Calculated results with some random noise added

At the approximate HSE06 level, a complex of a single H interstitial and Zr substituting for Al at nearest-neighbour separation in alpha-Al2O3 shows a binding energy for E_F pinned at the conduction band's bottom of 0.77 eV.
At the approximate HSE06 level, the N_O-Ti_Hf pair in monoclinic HfO2 (remark: the host may rearrange around N_O(+3)) shows a binding energy of the pair in charge state +3 of 1.72 eV.